Rough figures, taken from calculations and perturbed at random

compound, system, functional, remark, binding energy of the complex (isolated defects minus complex) for Fermi energy at mid-gap [eV]
ferroelectric orthorhombic HfO2, pair made of a Mg dopant on a Hf site and a Mg dopant on a Hf site (MgHf–MgHf), approximate HSE06, Mg_Hf–Mg_Hf(-4) may not be converged, -0.66